Surrogate-model predictions

## monoclinic HfO2 (#14), bromine–magnesium defect pair (Br_O–Mg_Hf)
surrogate hybrid DFT (HSE06) results
E_bind (positive means attraction) for Br_O (q = +1) + Mg_Hf (q = -2) → (Br_O–Mg_Hf) (q = -1): 1.64 eV